Approximate values: calculated results with some random noise added.

[approximate r2SCAN+rVV10 with HSE06 band edges] The Ec(LaOBr) - Ec(WS2) for LaOBr/WS2 bilayer is 1.22 eV.
Approximate r2SCAN+rVV10 with HSE06 band edges Ec(WSeS) - Ec(Sb2Te3) for WSeS/Sb2Te3 bilayer: about 0.14 eV.
This section concerns PtSSe/PdS2 bilayer, whose Ec(PtSSe) - Ec(PdS2) in approximate r2SCAN+rVV10 with HSE06 band edges is 0.0 eV.
Within approximate r2SCAN+rVV10 with HSE06 band edges, the Ec(Bi2Te2Se) - Ec(antimonene) for Bi2Te2Se on antimonene (remark: unreliable, as it has next to no gap) comes to about -1.8 eV.
For BiOCl/In2Se3-oct bilayer, the Ec(BiOCl) - Ec(In2Se3-oct) expected from approximate r2SCAN+rVV10 with HSE06 band edges is 0.97 eV.
